Task: estimate the ML-r²SCAN+rVV10 result for the strontium gadolinium gold selenide SrGdAuSe3 (Cmcm, No. 63) (remark: without LO-TO splitting).
Answer: maximum zone-center phonon frequency (no LO-TO splitting) 181 1/cm

Task: estimate the ML-r²SCAN+U result for Cs2AcPuO6 (Fm-3m) (remark: without LO-TO splitting).
Answer: maximum zone-center phonon frequency (no LO-TO splitting) 692 1/cm

Q: What does ML-r²SCAN+rVV10 give for Ba3LaYS6 (R-3c) (remark: without LO-TO splitting)?
A: The maximum zone-center phonon frequency (no LO-TO splitting) is 302 1/cm.

Task: estimate the ML-r2SCAN result for the magnesium iridium oxide Mg4IrO6 (R-3c, No. 167) (remark: without LO-TO splitting).
Answer: maximum zone-center phonon frequency (no LO-TO splitting) 681 1/cm

Q: What does ML-r²SCAN+rVV10 give for NaZnGaTe3W3S12 (Cmcm, No. 63) (remark: without LO-TO splitting)?
A: The maximum zone-center phonon frequency (no LO-TO splitting) is 465 1/cm.

Q: What does ML-r²SCANh give for TiCs3ClO7 (P1, No. 1) (remark: without LO-TO splitting)?
A: The maximum zone-center phonon frequency (no LO-TO splitting) is 1049 1/cm.

Task: estimate the ML-r²SCAN+rVV10 result for GeBr2F10 (P21/c, No. 14) (remark: without LO-TO splitting).
Answer: maximum zone-center phonon frequency (no LO-TO splitting) 709 1/cm

Task: estimate the ML-r²SCAN+rVV10 result for Zn4Si3SnSb8 (I-42d, No. 122) (remark: without LO-TO splitting).
Answer: maximum zone-center phonon frequency (no LO-TO splitting) 357 1/cm

Q: What does ML-r2SCAN give for the strontium aluminum titanium telluride Sr3Al2TiTe9 (P-3m1, No. 164) (remark: without LO-TO splitting)?
A: The maximum zone-center phonon frequency (no LO-TO splitting) is 310 1/cm.

Q: What does ML-r²SCAN+rVV10 give for BYO3 (P-1, No. 2) (remark: without LO-TO splitting)?
A: The maximum zone-center phonon frequency (no LO-TO splitting) is 1373 1/cm.

Q: What does ML-r²SCAN+U give for CaPdTeO6 (P312) (remark: without LO-TO splitting)?
A: The maximum zone-center phonon frequency (no LO-TO splitting) is 674 1/cm.

Task: estimate the ML-PBE0 result for the potassium lithium thorium oxide KLi3ThO4 (Pnma, No. 62) (remark: without LO-TO splitting).
Answer: maximum zone-center phonon frequency (no LO-TO splitting) 708 1/cm